Calculated results with some random noise added

{"formula": "4H-SiC", "case": "complex of C substituting for Si and a Sc_Si substitution", "xc": "approximate HSE06", "binding energy (positive if they attract) (C_Si(0) + Sc_Si(0) → C_Si–Sc_Si(0)) [eV]": 0.28}
{"formula": "α-Al2O3", "case": "C on Al's site next to Mg on Al's site", "xc": "approximate HSE06", "remark": "C_Al–Mg_Al(-5) has rearranged away from the named sites; the host may rearrange around C_Al–Mg_Al(-5); some electrons of C_Al–Mg_Al(-5) may be the host's own; C_Al–Mg_Al(-5) may not be converged; the host may rearrange around C_Al(-3)", "charge-conserving binding energy for C_Al(-3) + Mg_Al(-1) + e⁻ → C_Al–Mg_Al(-5) [eV]": -0.83}
{"formula": "monoclinic HfO2", "sg": "P21/c", "case": "Y occupying one Hf site and Si on the Hf sublattice side by side", "xc": "approximate HSE06", "remark": "the host may rearrange around Si_Hf–Y_Hf(+1)", "pair binding energy (Si_Hf(+1) + Y_Hf(0) → Si_Hf–Y_Hf(+1)) [eV]": 0.54}